Estimates for ideal, clean interfaces

I41/amd Mo2N(101)/Cmcm YGe3(010) by surrogate r²SCAN+rVV10 => W_sep 3.99 J/m^2
P4/mmm CoPt(001)/I4/mmm MoSi2(101) by surrogate r²SCAN+rVV10 => W_sep 4.45 J/m^2
Fm-3m LaTe(100)/Fm-3m BaTe(100) by surrogate r²SCAN+rVV10 (remark: this method failed a lab check: work of separation) => W_sep 0.45 J/m^2
Ibam Ba2ZnAs2(110)/P-3m1 La2O2Se(01-11) by surrogate r²SCAN+rVV10 => W_sep 0.54 J/m^2